# Output of a DFT surrogate for real and hypothetical materials (not simulated directly)

Formula, Symmetry, Method, Intensity reflection coefficient at 650 nm [%]
rhombohedral Ti9Al4Cd4B6N2, No. 166, ML-r2SCAN, 54
tetragonal Au4Nb2GaGe (gold niobium gallium germanide), No. 123, ML-r2SCAN, 56
BaCd4Ge2, P2, ML-r2SCAN, 56
tetragonal Ca-Pd-Al compound Ca2PdAl2, No. 127, ML-r2SCAN, 60
triclinic HfTa6Mn6P7 (hafnium tantalum manganese phosphide), No. 1, ML-r2SCAN, 55
tetragonal Y-Cu-Sn compound YCuSn2, No. 121, ML-r2SCAN, 59
hexagonal Sc4P3Te, No. 194, ML-r2SCAN+rVV10, 35
Pt8Ge2P, C2/m, ML-r2SCAN, 57
orthorhombic Ta-Pd-Zn compound Ta2PdZn3, No. 69, ML-r2SCAN, 58
trigonal In2S (indium sulfide), No. 157, ML-r2SCAN+rVV10, 56
orthorhombic Ag4SbTe5, No. 59, ML-r2SCAN+rVV10, 47
hexagonal Ir-Sc compound Ir5Sc4, No. 193, ML-r2SCAN, 58
orthorhombic Sc5W2C7 (scandium tungsten carbide), No. 65, ML-r2SCAN, 42
tetragonal Tm-Au-Al compound TmAu2Al2, No. 129, ML-r2SCAN, 61
YNbRh2, P4/mmm, ML-r2SCAN, 55
orthorhombic La-Ni-Zn compound LaNi2Zn5, No. 71, ML-r2SCAN, 69
Ta4Pt3Ge2, C2/m, ML-r2SCAN, 55
triclinic Ti-Sn-Mo compound Ti2Sn6Mo, No. 2, ML-r2SCAN, 58
cubic SrOsO3 (strontium osmium oxide), No. 221, ML-r2SCAN, 46
monoclinic Pt-In-Sn compound Pt2InSn, No. 11, ML-r2SCAN, 61
Zr2Ni2Ge2PtPb, C2/m, ML-r2SCAN, 52
tetragonal Ti5GaGe2 (titanium gallium germanide), No. 140, ML-r2SCAN, 49
tetragonal Ba-Mg-Ag compound Ba2MgAg2, No. 127, ML-r2SCAN, 64
monoclinic Y6InSb2Te3, No. 12, ML-r2SCAN, 33
HfFe5B2, Immm, ML-r2SCAN, 59
trigonal Gd2Ta3Ti3Fe7B10, No. 157, ML-r2SCAN, 53
rhombohedral Ba7SrZn4Ni2Rh2, No. 166, ML-r2SCAN+rVV10, 50
La5Pd2Ge, I4/mcm, ML-r2SCAN, 59
monoclinic Ca-Ru-Cu compound Ca2RuCu, No. 11, ML-r2SCAN, 51
Ba3Zn8Al3, Immm, ML-r2SCAN, 62
orthorhombic Ba-Pd-Ga compound Ba2Pd2Ga, No. 71, ML-r2SCAN, 53
tetragonal La-Co-In-Sn compound La6CoInSn2, No. 139, ML-r2SCAN, 50